IIRC the ML-estimated θ_D of Hf1 Mo1 Nb4 V1 W2 is around 250 kelvin.
Nominal ML-estimated Debye temperature of Li0.85Cu0.15: 284 K
The ML-estimated characteristic Debye temperature of Al1 Ru1 Ta1 is close to 323 kelvin.
The ML-estimated characteristic Debye temperature exhibited by BaZn2Bi2 is 183 kelvin.
Students should remember that Ca1 Co1 Cu1 Si1 has an ML-estimated θ_D of 410 K.